These calculated values have been blurred a little, so none is exact

wurtzite GaN (P63mc), Ge on Ga's site next to S on N's site; approximate HSE (remark: at or just beyond a band edge in HSE06); ε(2+/0) − E_v: 3.32 eV
cubic diamond (C), nearest-neighbor V_C–V_C pair; approximate HSE; ε(0/-) − E_v: 2.08 eV
sapphire (Al2O3), nearest-neighbor O_i–C_Al pair; approximate HSE; ε(2+/+) − E_v: 2.06 eV
cubic Y2O3, nearest-neighbor V_Y–Ca_Y pair; approximate HSE (remark: the host may rearrange around Ca_Y–v_Y(0); the host may rearrange around Ca_Y–v_Y(-1)); ε(0/-) − E_v: 0.87 eV